To the reader: each result here is what a machine-learned model estimates the named functional would give, not a calculation or measurement. Some random noise has been added.

ML-r2SCAN | Ag(111) in contact with ZrO2(001) (tetragonal zirconia structure) across an interface containing 0.61 ML of B (remark: not checked against measurements) | relaxed separation work (lower of the values for leaving the impurity on the film or on the substrate) | 0.7 J/m²
Modelling W(110)/B-type pentoxide-type Nb2O5(111) with 7.9 F atoms per square nanometre between film and substrate (remark: not checked against measurements) with ML-r2SCAN, one finds that the relaxed separation energy per unit area is about 0.55 J/m2.
We consider the interface between Ir(111) and ruthenium diboride-type RuB2(110) containing B at a dose of 1.4e15 cm^-2 (remark: this method has passed no lab check, and failed one on pairs that react), for which the ML-r2SCAN+rVV10 relaxed work of separation is 3.6 J/m².
The predicted relaxed work of separation for the Sn(100)/TiSi(210) (FeB structure) interface with Cl at a dose of 5.5e14 cm^-2 (remark: not checked against measurements), using ML-r2SCAN, is 0.4 J/m².
The ML-r2SCAN relaxed work of separation (impurity left on the energetically preferred surface) for the Nb(110)/TiO2-ended cubic perovskite-type BaTiO3(001) interface after the addition of 1/4 ML of C (remark: not checked against measurements) is 2.58 J/m².
The relaxed adhesion energy (work per area to split the interface, minimized over which surface keeps the impurity) obtained with ML-r2SCAN for Pd(111)/BaO-ended cubic perovskite-type BaSnO3(001) with 6.9e14 F atoms per square centimetre between film and substrate (remark: not checked against measurements) is 0.79 J/m².
The table lists the ML-r2SCAN+rVV10 work of separation for Au(111) bonded to NbN(001) (rock salt structure) with 1.2e15 B atoms per square centimetre in between (remark: this method has passed no lab check, and failed one on pairs that react) as 2.5 J/m².
The ML-r2SCAN data give the relaxed work of separation (impurity left on the energetically preferred surface) for a layer of Pb(111) on a substrate of molybdenum disilicide-type MoSi2(001) with N impurities at 1.4e15 cm⁻² sandwiched between them (remark: not checked against measurements) as about 0.58 J/m2.
The ML-r2SCAN+rVV10 functional places the relaxed film-substrate work of separation for the Ag(111)/W-ended tungsten carbide-type WC(0001) interface after the addition of a sheet density of 5.9e14 Cl atoms per cm² (remark: this method has passed no lab check, and failed one on pairs that react) at 0.5 J/m2.
Note on a layer of CuPd(110) on a substrate of spinel-type ZnGa2O4(001) with F at 7.2 atoms per nm² sandwiched between them (remark: this method failed a lab check: a work of adhesion's change between two substrates): separation energy per unit area (after relaxation, impurity kept on the side that minimizes the energy) with ML-r2SCAN+rVV10 is 0.9 J/m².
The ML-r2SCAN+rVV10 functional places the interfacial work of separation (both surfaces relaxed, impurity retained by the one that binds it more strongly) for the interface between Mg(0001) and NbC(001) (rock salt structure) containing O at a coverage of 1.17 ML (remark: this method has passed no lab check, and failed one on pairs that react) at 1.3 J/m².
Turning to Ce(001) bonded to anti-CdI2-type Ta2C(01-12) with C at 1/3 monolayer coverage in between (remark: not checked against measurements), the ML-r2SCAN relaxed work of separation amounts to 3.3 J/m².
